Estimated by a model fitted to DFT

With ML-r2SCAN+rVV10, we obtain for Pb(111) on Ti2N(101) (anti-rutile structure) (remark: this method has passed no lab check, and failed one on pairs that react) an ideal work of separation (W_sep) of 2 J m⁻². With ML-r2SCAN+rVV10, we obtain for MoSi2(001) (molybdenum disilicide type) with a La(001) overlayer (remark: this method has passed no lab check, and failed one on pairs that react) an ideal work of separation (W_sep) of 3.2 J m⁻². With ML-r2SCAN+rVV10, we obtain for hexagonal BaAg5(10-10) deposited on α-W(100) a separation work of 2.8 J m⁻². With ML-r2SCAN+rVV10, we obtain for tetragonal CoGa3(111) deposited on trigonal Sb2Te(0001) a separation work of 0.9 J m⁻². With ML-r2SCAN+rVV10, we obtain for L12 Ni3Si(100) deposited on trigonal Ni2In3(01-11) a separation work of 3.1 J m⁻². Calculations on orthorhombic Cd2GeAs4(100) deposited on wurtz-stannite Cu2CdSiS4(010) with ML-r2SCAN+rVV10 yield a separation work of 0.6 J m⁻². With ML-r2SCAN+rVV10, we obtain for trigonal Ag2F(10-10) deposited on α-W(111) a separation work of 3 J m⁻². Calculations on cubic Ni3Ge(110) deposited on hexagonal V2AlC(0001) with ML-r2SCAN+rVV10 yield a separation work of 5.3 J m⁻².